At the ML-r2SCAN level, Mg2CrPd9 (#123) shows a ratio of bulk modulus to shear modulus of 3.01.
According to ML-r2SCAN, VZrSb (#216) has a ratio of bulk modulus to shear modulus of 2.20.
At the ML-r2SCAN+rVV10 level, Ba3As2N2 (#11) shows a ratio of bulk modulus to shear modulus of 2.00.
At the ML-r2SCAN level, Y2Ru2Sn (#15) shows a ratio of bulk modulus to shear modulus of 2.75.
At the ML-r2SCAN level, MgGa2C2 (P21/m) shows a ratio of bulk modulus to shear modulus of 1.62.
According to ML-r2SCAN, W2Ru (#139) has a ratio of bulk modulus to shear modulus of 2.33.
At the ML-r2SCAN level, MgZn6Sb (#123) shows a ratio of bulk modulus to shear modulus of 5.16.
According to ML-r2SCAN, SrUNi4Rh2C2 (#2) has a ratio of bulk modulus to shear modulus of 2.63.
According to ML-r2SCAN, Mg3RhPd2Zn3 (#189) has a ratio of bulk modulus to shear modulus of 2.72.
According to ML-r2SCAN+rVV10, Tl7Bi5 (#8) has a ratio of bulk modulus to shear modulus of 3.94.
According to ML-r2SCAN+rVV10, Ca18Te6As3Se4O2 (C2/m) has a ratio of bulk modulus to shear modulus of 1.54.
At the ML-r2SCAN level, Sr5Sn3 (#140) shows a ratio of bulk modulus to shear modulus of 1.41.
According to ML-r2SCAN, Sr6CaRu (R-3) has a ratio of bulk modulus to shear modulus of 1.75.
At the ML-r2SCAN+rVV10 level, NbZn2Bi4Se2 (#160) shows a ratio of bulk modulus to shear modulus of 2.72.
According to ML-r2SCAN, Y2As2In (#127) has a ratio of bulk modulus to shear modulus of 2.02.
According to ML-r2SCAN+U, La2TbTiO6 (#73) has a ratio of bulk modulus to shear modulus of 2.62.